ML-r²SCAN predicts that Sc2Zr in Pnma, No. 62 has a bulk/shear modulus ratio of 1.90.
ML-r²SCAN predicts that Zr4NiIn in P4/mmm has a bulk/shear modulus ratio of 2.52.
ML-r²SCAN predicts that AuMn4O8 in F-43m, No. 216 has a bulk/shear modulus ratio of 3.42.
ML-r²SCAN gives In2IrLa2Rh3 in R-3m, No. 166 a bulk/shear modulus ratio of 3.35.
ML-r²SCAN+U predicts that Li2Ni3O5 in C2/m, No. 12 has a bulk/shear modulus ratio of 1.67.
ML-r²SCAN predicts that GeSnSr in P6_3/mmc, No. 194 has a bulk/shear modulus ratio of 1.62.
ML-r²SCAN+rVV10 predicts that BaCu6Ge4Ra2Sr5 in R-3m, No. 166 has a bulk/shear modulus ratio of 1.99.
ML-r²SCAN predicts that La4Sc2CoSn2 in P-62m has a bulk/shear modulus ratio of 1.95.
ML-r²SCAN gives Mg2PtAu in Fm-3m a bulk/shear modulus ratio of 3.58.
ML-r²SCAN+U predicts that Ba2Mn5O20TaTi4 in I4/mmm, No. 139 has a bulk/shear modulus ratio of 1.94.
ML-r²SCAN gives Ca2RhPtSc4 in Amm2 a bulk/shear modulus ratio of 2.25.
ML-r²SCAN gives C2GaY4 in Cmcm, No. 63 a bulk/shear modulus ratio of 1.59.
ML-r²SCAN predicts that IrNi2SiY2 in P6_3/mmc, No. 194 has a bulk/shear modulus ratio of 2.52.
ML-r²SCAN predicts that KHoW2O8 (potassium holmium double tungstate) in P2/c, No. 13 has a bulk/shear modulus ratio of 2.38.
ML-r²SCAN gives Gd2In9Ni5Ti6 in R-3m, No. 166 a bulk/shear modulus ratio of 1.87.
ML-r²SCAN+U gives Ba6MgO18Os4 in P1, No. 1 a bulk/shear modulus ratio of 2.07.